Surrogate-model predictions

crystal, case, method, remark, result
polar orthorhombic HfO2, interstitial O atom adjacent to Ba on the Hf sublattice, surrogate HSE06, shallow levels aren't counted, E(0/-2) − E_VBM 1.76 eV
bixbyite In2O3, nearest-neighbour configuration of one Ge atom in place of a host In atom and interstitial Cu, surrogate HSE06, -, binding energy (Fermi level at the conduction band's bottom) -0.02 eV
wurtzite BeO, Fe_Be-I_O pair, ML-predicted HSE06, shallow levels aren't counted, ε(+1/0) above the valence band maximum 6.39 eV
rutile SnO2, Mn interstitial beside Re replacing a Sn atom, estimated HSE06, shallow levels aren't counted, ε(+5/+4) referenced to the valence band edge 0.92 eV
zinc-blende BAs, S_As-Te_As pair, estimated HSE06, -, stabilization energy of the pair in S_As(-1) + Te_As(+1) → S_As–Te_As(0) 0.66 eV
"Hf0.5Zr0.5O2 in hafnia's polar orthorhombic form, with Hf and Zr in alternate (001) planes", La_Zr substitution paired with substitutional strontium on the zirconium sublattice, ML-HSE06, -, reaction energy gain for La_Zr(-1) + Sr_Zr(0) → La_Zr–Sr_Zr(-1) 0.15 eV
diamond (C), Be on the C site paired with Li in place of one C atom, surrogate HSE06, -, charge-conserving binding energy for Be_C(0) + Li_C(0) → Be_C–Li_C(0) 5.87 eV
zinc-blende GaSb, complex of a Cr atom at an interstitial site and interstitial Ni, surrogate HSE06, -, fixed-charge binding energy for Cr_i(+1) + Ni_i(0) → Cr_i–Ni_i(+1) 0.19 eV